ML estimates for real and hypothetical materials

[ML-HSE06 hybrid DFT] Ac(HCO₂)₃ (0001) in R3m, from the bulk band edges: EA = 0.97 eV
[ML-r²SCAN+rVV10 shifted to the HSE06 gap] BiLiCs₂I₆ in Fm3̄m: n∞ = 2.22